Surrogate-model predictions

Calculations on substitutional magnesium on the silicon sublattice paired with a F_i interstitial in 4H-SiC (P63mc) with ML-HSE06 yield a binding energy (positive if they attract) (Mg_Si(-2) + F_i(-1) → Mg_Si–F_i(-3)) of -0.52 eV.